Estimates, from a fitted model

For each compound: ML-estimated Debye temperature θ_D [kelvins]; ML-estimated polycrystalline bulk modulus [GPa]; ML-estimated volume per atom [Å³]; ML-estimated total thermal conductivity [W/(m K)]; ML-estimated melting temperature [K]
ScRhS 381 147 15.76 4.59 1802
Ni6Mo6N 476 305 12.39 8.8 1704
SrCu2P2 337 80 17.07 17.3 1380
Ca0.8Fe0.2S 369 60 22.2 2.70 1781
Ir7Si3 309 291 13.54 8.9 1932
YRh3Tc0.19B0.81 347 192 14.55 14.1 1771
Sr3CeAu6 149 58 25.3 13.9 1267
La1.8Nd0.2CH6 354 50.0 11.90 3.04 1180
Cs3BaErBi6Se13 161 30.2 32.3 0.371 1149
YbCu5.1Al6.9 424 112 15.20 40.4 1295
Ni0.84Au0.16 359 181 11.90 96 1550
RuBr2Cl2O8 182 12.2 17.85 1.73 364
LaFeAsO0.96F0.04 317 87 17.73 3.39 1788
HfMn2Ga4 333 115 15.27 10.7 1275
BeSnAs2 347 70 21.8 11.1 1218
VZrSr 199 37.0 28.4 5.2 1257
Mg2RuO4 517 145 10.72 6.0 1815
InPb 100 35.9 28.3 31.4 410
CsGd(WO4)2 282 88 14.64 2.52 1521
Mn1.29Bi0.86Ir5B2 253 231 13.56 8.1 1652
HoIrGe5 (P4/mmm) 265 107 18.77 8.3 1332
ZrCd2In 276 83 21.1 55 1359
FeOs2 449 329 13.27 56 2463
SrTeGe3 (I4mm) 235 50 25.2 7.5 1034
Zn2Re 346 157 14.52 22.8 1557
Ti6Y2O 355 101 18.24 4.39 1693
Al1.01Co0.4554Rh0.0396Ni0.495 528 169 12.05 34.5 1663
tetragonal Sr2CuTe0.3Mo0.7O6 (I4/m, No. 87) 391 131 12.44 2.09 1743
La3Bi4Cd3 173 52 30.0 4.62 1291
orthorhombic MnSc0.48Lu0.52Si (Pnma, No. 62) 388 111 16.83 3.78 1735
As2Pd3 217 135 15.74 14.3 1154
Sb2Se 202 45.5 28.2 1.25 855